Machine-learning estimates, not calculations

With ML-estimated r2SCAN+rVV10, we obtain for CdTe(100)/BAs(100) an interfacial work of separation of 1.16 J/m^2.
With ML-estimated r2SCAN+rVV10, we obtain for AuSn(10-10)/PtGe(101) an interfacial work of separation of 1.54 J/m^2.
With ML-estimated r2SCAN+rVV10, we obtain for Pb3O4(100)/cubic C(110) an interfacial work of separation of 2.2 J/m^2.
With ML-estimated r2SCAN+rVV10, we obtain for AlB2-type YSi2(10-11)/VH2(110) an interfacial work of separation of 1.89 J/m^2.
Calculations on Pnma IrGe(011) on Pnma IrSi(011) with ML-estimated r2SCAN+rVV10 yield an interfacial work of separation of 3.85 J/m^2.
Calculations on P-3m1 Ge2As2Te5(0001) on P63mc CdS(0001)B with ML-estimated r2SCAN+rVV10 yield an interfacial work of separation of 0.42 J/m^2.
Calculations on Pm-3m NdB6(111) on R-3m Ba3Nb2O8(0001) with ML-estimated r2SCAN+rVV10 (remark: this method failed a lab check: work of separation) yield an interfacial work of separation of 0.83 J/m^2.
With ML-estimated r2SCAN+rVV10, we obtain for Cs2GeF6(111)/ZnO(10-10) an interfacial work of separation of 0.53 J/m^2.